Surrogate-model predictions

* monoclinic Ca3WO6 (10-1) on top of trigonal Ge3N4 (10-10): ML-r2SCAN+rVV10 work of separation (WoS) 2.29 J m⁻²
* orthorhombic CuTe (001) on top of hexagonal Ti2GaC (0001): ML-r2SCAN+rVV10 work of separation (WoS) 2.48 J m⁻²